Within ML-DFT (r2SCAN), Sc6Te6Mo3IrRh5 (P4mm) is found to have a R(550 nm) of 47.0 %.
Within ML-DFT (r2SCAN), La4Ga2C (Fd-3m) is found to have a R(550 nm) of 55.5 %.
MnPt2GaGe (P3m1) was studied in ML-DFT (r2SCAN), where its R(550 nm) equals 45.7 %.
CaLa7Mg8Al8Ag8 (F-43m) was studied in ML-DFT (r2SCAN), where its R(550 nm) equals 61.6 %.
Within ML-DFT (r2SCAN), TiNbSP (P-6m2) is found to have a R(550 nm) of 50.7 %.
Cu6PdAl (P4/mmm) was studied in ML-DFT (r2SCAN), where its R(550 nm) equals 65.4 %.
V20Ir5Pd9Pt6 (Pnn2) was studied in ML-DFT (r2SCAN), where its R(550 nm) equals 60.7 %.
Within ML-DFT (r2SCAN), Ni3RuSb3 (Cc) is found to have a R(550 nm) of 50.8 %.
Th2Tc2Ga (Immm) was studied in ML-DFT (r2SCAN), where its R(550 nm) equals 57.7 %.
Within ML-DFT (r2SCAN), Mn8Co8PtAu3 (I4/mmm) is found to have a R(550 nm) of 53.7 %.
Within ML-DFT (r2SCAN), Re2IrB (Cmcm) is found to have a R(550 nm) of 59.3 %.
BiYAuGe (F-43m) was studied in ML-DFT (r2SCAN), where its R(550 nm) equals 59.3 %.
Within ML-r2SCAN+rVV10, Ba4Ni (Cmce) is found to have a R(550 nm) of 53.2 %.
La6InSi2Te3 (C2/m) was studied in ML-r2SCAN+rVV10, where its R(550 nm) equals 31.8 %.
Within ML-DFT (r2SCAN), Al12IrPd3Au8 (R-3m) is found to have a R(550 nm) of 59.8 %.
Sc2Co5PdPt3Rh (Ibam) was studied in ML-DFT (r2SCAN), where its R(550 nm) equals 58.3 %.